Surrogate-model predictions

* cubic RbBr (110) on a cubic Ag2O (110) substrate: ML-r2SCAN+rVV10 work of separation 0.88 J/m²
* rhombohedral Bi3Se4 (0001) on a hexagonal ZnS (10-10) [4H polytype] substrate: ML-r2SCAN+rVV10 (remark: this method failed a lab check: work of separation) work of separation 0.24 J/m²
* emplectite BiCuS2 (001) on a monoclinic BiS2 (10-1) substrate: ML-r2SCAN+rVV10 work of separation 0.6 J/m²
* face-centered cubic Al (111) on a body-centered cubic Mo (111) substrate: ML-r2SCAN+rVV10 work of separation 4.28 J/m²
* Pt3Sn(111) on TaN(11−20) (ε-TaN structure): ML-r2SCAN+rVV10 (remark: this method has passed no lab check, and failed one on pairs that react) work of separation 1.46 J/m²
* P-3m1 PdTe2(0001) on P-3m1 MgAl2C2(0001): ML-r2SCAN+rVV10 (remark: this method failed a lab check: work of separation) work of separation 0.82 J/m²
* monoclinic HfSe3 (001) on a hexagonal InN (10-10) substrate: ML-r2SCAN+rVV10 work of separation 0.53 J/m²
* cubic C (100) on a cubic GaP (110) substrate: ML-r2SCAN+rVV10 work of separation 3.56 J/m²
* cubic NiMnSb (110) on a monoclinic CoGe (110) substrate: ML-r2SCAN+rVV10 work of separation 2.68 J/m²
* cubic Mo3Ga (111) on an orthorhombic KAuO2 (001) substrate: ML-r2SCAN+rVV10 (remark: this method failed a lab check: work of separation) work of separation 0.48 J/m²
* 4H SiC (0001)B on a rhombohedral Ba3Nb2O8 (0001) substrate: ML-r2SCAN+rVV10 work of separation 1.82 J/m²
* β-Ta2N (10-10) on an orthorhombic inverse perovskite Sr3SiO (010) substrate: ML-r2SCAN+rVV10 (remark: this method failed a lab check: work of separation) work of separation 2 J/m²
* P42/mnm IrO2(100) on P63mc AlN(11-20): ML-r2SCAN+rVV10 (remark: this method failed a lab check: work of separation) work of separation 2.55 J/m²
* F-43m ZnS(100) on Pnma MoO3(100): ML-r2SCAN+rVV10 work of separation 0.47 J/m²
* Hf(0001) on PbF2(110) (fluorite structure): ML-r2SCAN+rVV10 (remark: this method failed a lab check: a work of adhesion's change between two substrates) work of separation 2.53 J/m²
* tetragonal SrNb4O6 (001) on a hexagonal AlB2 (10-12) substrate: ML-r2SCAN+rVV10 work of separation 1.98 J/m²
* hexagonal Ti2GaC (0001) on a rhombohedral BiFeO3 (11-20) substrate: ML-r2SCAN+rVV10 (remark: this method failed a lab check: work of separation) work of separation 4.77 J/m²
* R-3m Ti8C5(01-12) on I-4 ZnGa2Te4(001): ML-r2SCAN+rVV10 (remark: this method failed a lab check: work of separation) work of separation 1.95 J/m²
* cubic SrSe (100) on a rhombohedral GeTe (11-20) substrate: ML-r2SCAN+rVV10 work of separation 0.44 J/m²
* cubic ErAuSn (110) on a trigonal ZrS2 (0001) substrate: ML-r2SCAN+rVV10 work of separation 1.23 J/m²
* cubic PbSe (110) on a cubic GeTe (110) substrate: ML-r2SCAN+rVV10 work of separation 0.88 J/m²
* Pm-3m TbZn(110) on R-3c Ga2O3(01-12): ML-r2SCAN+rVV10 (remark: this method failed a lab check: work of separation) work of separation 2.49 J/m²
* Fe (110)/VB (111) (CrB structure): ML-r2SCAN+rVV10 (remark: this method has passed no lab check, and failed one on pairs that react) work of separation 5.09 J/m²
* P63/mmc La(0001) on P-3m1 Li2CeP2(0001): ML-r2SCAN+rVV10 (remark: this method failed a lab check: work of separation) work of separation 1.59 J/m²